Estimates, from a fitted model

For each compound: ML-estimated static dielectric constant; ML-estimated energy gap [eV]
Cs₃PSe₃ [R3m, rhombohedral], 7.6 2.68
Ga2Te2S2O13, 11.4 4.58
P₂CO₃, 4.31 5.55
BaSrPt2O6 [Cmmm], 13.7 1.54
Sc₂HoO₄ [R3̄m, rhombohedral], 17.5 4.71
Ba₄.₅Ca₀.₅Nb₄O₁₅, 47.9 3.84
BaSr₄Nb₄O₁₅, 53 4.01
Ba2YbNbCe0.0171Pr0.0009O6.036, 34.5 3.87
Ca₄Sm₃GdO₁₀, 20.3 5.21
PrZn₂VO₆, 14.6 2.76
NaDy2Sc2H3O8, 16.1 5.39
Ca₂ZnPtPb₂O₈, 18.0 2.01
ZnY₂MnO₆, 18.0 2.22
Zn2W3O8, 13.1 1.81
Ba2Ta0.06Nb0.94InLa0.036O6.05, 30.2 3.66
CaGe₃AlH₁₁, 9.4 4.01
Ba₀.₀₅Pb₀.₉₅O₁.₉₆₈, 19.0 1.70
MgSc2SnO6 [P21/c], 15.6 4.87
TbV₃CoSb₃O₁₅, 12.5 1.99
AgTa₀.₃Nb₀.₇O₃, 314 2.76
CaSi4Ge3O12 [Im-3], 8.7 4.75
BeAlSi0.6Ge0.4O5H, 6.9 7.08
SrCr3SnO12, 8.7 1.99
Rb₅Ni₂F₉, 5.9 5.40
AgBiCrWO₈, 29.2 2.17
Sm₀.₀₁Gd₂.₉₉BWO₉, 17.0 4.15
Hf3TiO8 [Pbcn], 26.5 3.70
BaClF₅, 6.4 4.56
Pr₃InWO₉, 25.2 3.49
inverse trirutile Mn₂TeO₆ [P4₂/mnm, tetragonal], 14.6 1.91
Rb₂MgO₂ [I4/mmm, tetragonal], 9.9 4.12
HfPb₂O₄, 40.2 2.92